A machine-learned model estimated all of the following values to approximate the stated functional; they are not calculations or measurements. Some random noise has been added.

Estimated r2SCAN predicts the segregation energy (negative when the best interface site is more stable than a site inside the semiconductor) for a single In atom replacing Ge at an interface site in the a-Sc0.9Si0.1O1.55/Ge(001) stack (remark: an idealized interface; a learned potential made the glass) to be about 0.0 eV.
For a system consisting of a nearest-neighbor Al<sub>i</sub>–Sc<sub>Si</sub> pair in diamond cubic silicon (Fd-3m), the estimated HSE06 E<sub>b</sub> (neutral pair from neutral constituents, positive = bound) is 2.4 eV.
At the estimated r2SCAN level, the relaxed work of separation for an overlayer of Au(001) on NaF(001) with H impurities at 1.4e15 cm⁻² at the buried interface (remark: not checked against measurements) is 0.0 J m-2.
Estimated r2SCAN puts the dopant segregation energy (best interface site relative to the semiconductor interior, negative if the interface is preferred) for one Li atom in an interstitial position at the Si(110) face beneath a layer of FeB4 (remark: an idealized interface) at about -0.2 eV.
Q: What is the estimated HSE06 binding energy (positive if they attract) (between neutral defects) for the Sr_Zn-Nb_i complex in ZnSe (zinc selenide)? A: about 1.0 eV.
The entry for CuSe2 (relaxed from COD 4105298) on Si(001) with interstitial O at the interface (remark: an idealized interface) records the estimated r2SCAN interface segregation energy as about -0.4 eV.
Note that the estimated HSE06 binding energy (positive if they attract) (between neutral defects) for a complex of a Br-on-As substitution and a H interstitial defect in zinc blende aluminum arsenide is 1.7 eV.
Question: For Pt at an interstitial site placed at the Ag (fcc)-on-Ge(111) interface (remark: an idealized interface), what is the interface segregation energy in estimated r2SCAN? Answer: -1.1 eV.
The estimated HSE06 binding energy (positive if they attract) (between neutral defects) for the complex formed by an interstitial vanadium atom and an interstitial zinc atom in zinc-blende CdTe is 1.6 eV.
The short answer is that the estimated r2SCAN work of adhesion (energy per area to part the interface into relaxed surfaces, leaving the impurity where the energy is lower) for Ru(0001)/PbO(001) with 8.4 atoms/nm² of Si between film and substrate (remark: not checked against measurements) is 0.2 J m-2.
With the estimated HSE06 functional, the binding energy E_b for neutral pair from neutral constituents (isolated defects minus complex) for the yttrium–bismuth complex (Y_Hf–Bi_O) in m-hafnia works out to 1.61 eV.
System: the Nb(110)/YB-terminated YB2(11-21) boundary decorated with Mg at an areal density of 10.4 nm^-2 (remark: this method has passed no lab check, and failed one on pairs that react); functional: estimated r²SCAN+rVV10; relaxed film-substrate work of separation: 2.3 J m-2.
Estimated r2SCAN predicts the separation energy per unit area (after relaxation, impurity kept on the side that minimizes the energy) for the Ag(001)/Sc2O3(110) interface after the addition of 3.7 atoms/nm² of F (remark: not checked against measurements) to be 1.1 J m-2.
In this work, the pair binding energy (neutral defects, positive means attraction) for the Nb-vacancy pair (Nb_Zn–Va_S) in cubic ZnS at the estimated HSE06 level is 1.6 eV.
Estimated r2SCAN predicts the interfacial segregation energy (energy at the preferred interface site, taking the semiconductor interior as zero) for one Ga atom in place of a host Ge atom where Ca5Si3 meets Ge(001) (remark: an idealized interface) to be about -0.6 eV.
In estimated HSE06, the trap binding energy (last interstitial only, all species neutral, positive if trapped) associated with the complex formed when interstitial S joins the dopant-decorated vacancy Te4V in diamond-cubic germanium is 0.75 eV.
